Learned estimates of DFT results for possibly hypothetical materials.

With ML-r²SCAN+rVV10, we obtain for tetragonal lanthanum oxyfluoride (101) deposited on orthorhombic K2PtS2(001) (remark: this method failed a lab check) an ideal work of separation (W_sep) of 0.4 J/m2.

With ML-r²SCAN+rVV10, we obtain for cubic PrMg(100) deposited on orthorhombic BiGaO3(001) (remark: this method failed a lab check) an ideal work of separation (W_sep) of 3.0 J/m2.